Estimates, from a fitted model

# ML-estimated highest phonon frequency ω_max [cm⁻¹]; ML-estimated average volume per atom [Å³]
Br3NaSr, 183 31.3
K2SnF6, 576 15.23
Cd0.97Pd0.03H3NO5, 3181 10.54
Rb2MnC6AgN6, 1952 18.43
Na4CdAs2, 265 27.7
Sr<sub>3</sub>Ca<sub>3</sub>WO<sub>9</sub>, 748 14.58
SiC<sub>0.4</sub>N<sub>0.6</sub>, 940 11.04
RbNaF<sub>3</sub>, 392 16.44
HCSeN, 4074 16.19
Ba<sub>3</sub>P<sub>2</sub>S<sub>8</sub>, 592 25.7
InSBr<sub>7</sub>, 375 33.2
LiH<sub>4</sub>F, 2357 8.40
SrBiGaO<sub>4</sub>, 759 15.76
La<sub>14</sub>W<sub>5</sub>O<sub>36</sub>, 837 14.80
La<sub>2</sub>MnNi<sub>0.85</sub>Co<sub>0.15</sub>O<sub>6</sub>Pb<sub>0.1</sub>, 659 11.74
GaAs<sub>0.24</sub>P<sub>0.76</sub>, 375 20.8